A fitted model's guesses for real and hypothetical materials (not calculations):

With ML-r²SCAN with HSE06 band edges, we obtain for Sr deposited on AlN(10$\bar{1}$0) (remark: this method failed a lab check) a Schottky barrier to the conduction band of 2.5 eV.

Calculations on V3Sb on Si(001) with ML-r²SCAN with HSE06 band edges (remark: this method failed a lab check) yield a Schottky barrier to the conduction band of 0.4 eV.

Calculations on ScPd deposited on AlN(10$\bar{1}$0) with ML-r²SCAN with HSE06 band edges (remark: this method failed a lab check) yield a Schottky barrier to the conduction band of 2.5 eV.

With ML-r²SCAN with HSE06 band edges, we obtain for PtSb deposited on Si(111), with interfacial N (remark: this method failed a lab check) a Schottky barrier to the conduction band of 0.7 eV.

With ML-r²SCAN with HSE06 band edges, we obtain for NiAs deposited on InGaAs$_2$(110) (remark: this method failed a lab check) a Schottky barrier to the conduction band of 0.0 eV.

With ML-r²SCAN with HSE06 band edges, we obtain for W$_2$B deposited on diamond(111) (remark: this method failed a lab check) a Schottky barrier to the conduction band of 4.3 eV.

With ML-r²SCAN with HSE06 band edges, we obtain for Y$_2$Au deposited on SiGe(110) (remark: this method failed a lab check) a Schottky barrier to the conduction band of 0.5 eV.

With ML-r²SCAN with HSE06 band edges, we obtain for TaAl$_3$ deposited on ZnO(0001) (remark: this method failed a lab check) a Schottky barrier to the conduction band of -0.6 eV.

Calculations on Ti2AlC on N-terminated diamond(110) with ML-r²SCAN with HSE06 band edges (remark: this method failed a lab check) yield a Schottky barrier to the conduction band of 2.6 eV.

With ML-r²SCAN with HSE06 band edges, we obtain for YGa$_2$ deposited on AlN(10$\bar{1}$0) (remark: this method failed a lab check) a Schottky barrier to the conduction band of 2.4 eV.

Calculations on Zr$_3$Si$_2$ deposited on 4H-SiC(0001) with ML-r²SCAN with HSE06 band edges (remark: this method failed a lab check) yield a Schottky barrier to the conduction band of 1.0 eV.

Calculations on PdSi deposited on GaN(000$\bar{1}$) with ML-r²SCAN with HSE06 band edges (remark: this method failed a lab check) yield a Schottky barrier to the conduction band of 0.8 eV.